Estimated by a model fitted to DFT

| Compound | Symmetry | Case | Functional | Remark | Result |
|---|---|---|---|---|---|
| monoclinic HfO2 | P21/c | Ti on Hf's site next to interstitial H | ML-predicted HSE06 | shallow levels aren't counted | +1/0 ionization level above the VBM 3.36 eV |
| rutile TiO2 | P42/mnm | K substituting for Ti next to an extra, interstitial F atom | ML-predicted HSE06 | shallow levels aren't counted | ε(-2/-4) − E_V 1.47 eV |
| β-Si3N4 | - | magnesium substituting for silicon next to tin on the silicon site | ML-predicted HSE06 | shallow levels aren't counted | +1/0 level, VBM-referenced 0.07 eV |
| InGaZnO4 | P2/m | 1NN complex of N substituting for O with a single Be atom replacing Ga, an ordered alloy | ML-HSE06 | - | pair binding energy for a Fermi level at the conduction band's bottom -0.81 eV |
| zircon, ZrSiO4 | - | B_Zr-V_O pair | ML-estimated HSE06 | shallow levels aren't counted | transition level above valence band (+2/+1) 0.36 eV |
| zincite (ZnO) | - | Cu_i interstitial beside a Li atom occupying a Zn site | surrogate HSE06 | - | association energy for Li_Zn(-1) + Cu_i(+2) → Li_Zn–Cu_i(+1) 1.79 eV |
| bulk hexagonal BN | - | substitutional Si on the N site and Cl on the N sublattice side by side | ML-HSE06 | - | binding energy (Fermi level at the valence band's top) -1.38 eV |
| monoclinic ZrO2 | P21/c | Ba_Zr-F_O complex | ML-estimated HSE06 | shallow levels aren't counted | transition level for +2/+1 relative to the VBM 0.51 eV |
| HfZrO4 | Pc | C_O-Zn_Zr pair, an ordered alloy | surrogate HSE06 | - | fixed-charge binding energy (q = -4) -0.42 eV |
| tetragonal SrTiO3 | - | Li on Ti's site next to Si on Sr's site | surrogate HSE06 | - | binding energy of the -1 complex 0.63 eV |
| Cu2O | Pn-3m | interstitial Ti carrying total charge +1, cuprite | ML-r2SCAN | - | migration energy 0.92 eV |
| A-La2O3 | - | C_La-Mg_La pair | ML-estimated HSE06 | - | binding energy at E_F = the conduction band's bottom -0.15 eV |
| zinc-blende GaAs | - | Br_As-Sn_Ga complex | surrogate HSE06 | shallow levels aren't counted | thermodynamic charge transition level (+1/-1) from the valence band 1.32 eV |
| HfSiO4 | - | Cl(i) carrying total charge +3, zircon-type | ML-estimated r2SCAN | - | migration energy 1.15 eV |
| TiC | - | Ba on the Ti site paired with a Ti vacancy, rock-salt | estimated r2SCAN | - | migration barrier 5.2 eV |
| bixbyite In2O3 | - | S substituting for O directly beside N on the O sublattice | surrogate HSE06 | - | fixed-charge binding energy for N_O(+3) + S_O(+2) → N_O–S_O(+5) -0.35 eV |
| GaSb | - | Sn_Ga with a neighbouring V_Ga in charge state +2, zinc-blende | surrogate HSE06 | - | kinetic barrier to long-range diffusion 1.94 eV |
| fcc Ni | - | O_Ni bound to a nearest-neighbour Ni vacancy | ML-estimated r2SCAN | - | rate-limiting migration barrier 1 eV |
| 4H-SiC | P63mc | complex of substitutional As on the C sublattice and substitutional Se on the Si sublattice | ML-HSE06 | - | binding energy (positive if they attract) (Fermi level at the valence band's top) -1.05 eV |
| β-Ga2O3 | - | complex of interstitial N and Ca occupying one Ga site at nearest-neighbour separation | ML-HSE06 | - | complex binding energy with E_F at the host's own trapped hole's level 0.63 eV |
| zinc-blende InP | - | complex of a single Ga atom replacing P and a single C atom replacing P at nearest-neighbour separation | ML-estimated HSE06 | - | binding energy (positive if they attract) (between neutral defects) 1.19 eV |
| silicon | - | complex of Ga replacing a Si atom and a K atom at an interstitial site | estimated HSE06 | - | energy released by the reaction Ga_Si(-1) + K_i(+1) → Ga_Si–K_i(0) 0.6 eV |
| Y₃Al₅O₁₂ | Ia-3d | vanadium interstitial migration, garnet, q=0 | surrogate r²SCAN | - | migration barrier 0.77 eV |
| bulk 2H-WSe2 | - | H interstitial immediately neighbouring Al on the W sublattice | ML-estimated HSE06 | - | binding energy of the -2 complex 1.49 eV |
| LaAlO3 | R-3c | interstitial S atoms carrying total charge -2, rhombohedral | estimated HSE06 | - | migration enthalpy 1.27 eV |
| wurtzite GaN | P63mc | interstitial Be next to interstitial Ga | ML-predicted HSE06 | - | association energy for Be_i(+2) + Ga_i(+1) + 2 e⁻ → Be_i–Ga_i(+1) 0.7 eV |
| zinc-blende ZnS | - | N on S's site next to interstitial S | ML-predicted HSE06 | - | binding energy (attraction positive) for N_S(-1) + S_i(0) → N_S–S_i(-1) 0.75 eV |
| alpha-aluminium oxide | - | defect pair of a C substitutional on Al and vanadium at an interstitial site | ML-DFT-HSE06 | shallow levels aren't counted | (2−/3−) CTL above the VBM 6.96 eV |
| diamond | - | Ba_C-Sn_C complex | surrogate HSE06 | shallow levels aren't counted | +1/0 transition level relative to the CBM (downward) 4.11 eV |
| quartz (SiO2) | P3221 | Al substituting for Si paired with a Lu atom occupying a Si site | ML-estimated HSE06 | - | binding energy (positive if they attract) (Al_Si(0) + Lu_Si(+1) → Al_Si–Lu_Si(+1)) 1.08 eV |
| ZnTe | F-43m | Pd in interstitial configuration with charge 0, zinc-blende | surrogate r2SCAN | - | migration barrier 0.44 eV |
| diamond-cubic Ge | Fd-3m | Te on Ge's site next to interstitial C | ML-predicted HSE06 | - | binding energy, neutral complex from neutral partners 1.29 eV |